Approximate values: calculated results with some random noise added.

The table lists the approximate r2SCAN upper bound on the migration barrier (in all three dimensions) for migration of the silicon interstitial in hexagonal La2O3 (q=+4) (remark: The lowest form's or the saddle's largest moves, in the smaller cell and then in HSE06, add up to over 0.8 Å, so HSE06's value is less sure) as about 2.62 eV.
System: a film of VB2 on AlGaN2(10-10) (remark: this method failed its lab check); functional: approximate r²SCAN with HSE06 band edges; hole barrier: about 2.0 eV.
The approximate HSE06 data give the binding energy (positive if they attract) (Y_Zr(0) + H_i(+1) → Y_Zr–H_i(+1)) for an interstitial hydrogen atom next to yttrium replacing zirconium in monoclinic ZrO2 (P2_1/c, no. 14) as 0.07 eV.
For migration of the iron interstitial in zircon-type ZrSiO4 (q=+3, unpaired electrons: 5), we find the approximate r2SCAN migration barrier (along [0 0 1]) to be about 0.78 eV.
Entry for Cu(100) on top of CuSe2(010): approximate r²SCAN+rVV10 work of separation = 1.35 J/m².
The approximate HSE06 result for the top of the highest hop in which the guest moves of vacancy-mediated beryllium diffusion on the aluminum sublattice in AlAs (q=-4) (remark: The guest and the vacancy have formal charges of one sign, so they may repel, and be kept together only by the definition) is about 1.63 eV.
Note on vanadium migration by the vacancy mechanism in Ni (Fm-3m, fcc, on Ni's site, paired with a vacancy of Ni): top of the highest hop in which the guest moves with approximate r2SCAN is about 0.9 eV.
With exchange and correlation described by approximate HSE06, the migration barrier (along [0 1 0]) for vacancy-mediated lanthanum diffusion on the aluminum sublattice in θ-Al2O3 (q=-3) (remark: The r2SCAN search in the smaller supercell gave a path whose top lies 0.3 eV above this path's highest saddle in that same cell) is 2.94 eV.
If approximate r²SCAN+rVV10 with HSE06 band edges is used for the ZnAl2Te4(100)/ZnTe(100) heterojunction, the resulting conduction offset (film less substrate) is about 0.10 eV.
For a system consisting of oxygen replacing nitrogen next to oxygen replacing nitrogen in h-BN, the approximate HSE06 transition level below conduction band (+2/+1) is 1.9 eV.
Approximate r2SCAN | the Ru3Zr/Al2O3 interface (remark: a learned potential made the glass) | unrelaxed work of separation | 2.48 J/m²
Approximate HSE06 predicts the binding energy (positive if they attract) (Fermi level at the valence band's top) for Hf on Al's site next to Mg on Al's site in α-Al2O3 (R-3c) to be about 0.13 eV.
For C_Ge at the GaAs/Ge(110) heterointerface (areal density 0.73 × 10¹⁴ cm⁻²), we find the approximate r2SCAN shift of the band offsets (GaAs less Ge) to be 0.01 eV.
The approximate r2SCAN data give the activation energy of diffusion for Co migration by the vacancy mechanism in Ir (Fm-3m, fcc, on Ir's site, paired with a vacancy of Ir) as about 3.75 eV.
What does approximate HSE06 with spin–orbit coupling give for the shift of the electron barrier of Sb for Si in plane 3 (site 1, with 2 Ge and 2 Si as neighbours) at a contact of amorphous Ti0.50(Si,Ge)0.50 on Si0.5Ge0.5, sample 1? -0.7 eV.
The migration barrier (in all three dimensions) for Pt migration by the interstitial mechanism in InGaAs2 (P-4m2, ordered zinc-blende, charge 0), according to approximate HSE06, is about 0.5 eV.
Note on Cl migration by the interstitial mechanism in Al2O3 (R-3c, corundum, charge +1): migration barrier (in all three dimensions) with approximate HSE06 is about 1.58 eV.
